BaLaMgSbO$_6$ in Pc was studied in ML-DFT-PBEsol, where its bulk modulus equals 136 GPa.
Within ML-DFT-r2SCAN, Y5PIn4 in R-3 is found to have a bulk modulus of 62 GPa.
Within ML-DFT-r2SCAN, Hf$_8$Ti$_6$C$_5$N$_9$ in Cm is found to have a bulk modulus of 262 GPa.
NbVS$_2$Cl$_6$O$_2$F$_8$ in Pm was studied in ML-r2SCAN+rVV10, where its bulk modulus equals 14.3 GPa.
Within ML-DFT-PBEsol, CoPdNi$_6$ in Fm$\bar{3}$m is found to have a bulk modulus of 228 GPa.
Within ML-r2SCAN+rVV10, Rb$_2$PbCr$_2$O$_8$ in R$\bar{3}$m is found to have a bulk modulus of 49.7 GPa.
SrCaGa$_6$Pd$_2$ in C2/m was studied in ML-DFT-r2SCAN, where its bulk modulus equals 69 GPa.
Within ML-DFT-r2SCAN, La$_{12}$YAs$_{11}$P$_2$ in P2$_1$/m is found to have a bulk modulus of 70 GPa.